Learned estimates of DFT results for materials that may not exist (not first-principles results)

[ML-r²SCAN] NaCdAs (P4/nmm, no. 129): maximum phonon wavenumber = 210 1/cm